Properties predicted by machine learning:

Crystal	Space group	Theory	r2SCAN-calculated ε_inf
LaInSe2	R-3m	ML-r2SCAN	7.91